Machine-learning estimates for real and hypothetical materials (not simulated directly)

When Mg2Mn3O8 (space group R3m) is calculated with ML-DFT-HSE06, the predicted bandgap is 3.2 eV.

When amorphous ZrSiB (atomic ratio Zr:Si:B = 67:21:12) is calculated with ML-DFT-r2SCAN (remark: a learned potential made the glass), the energy of formation is -0.4 eV atom⁻¹.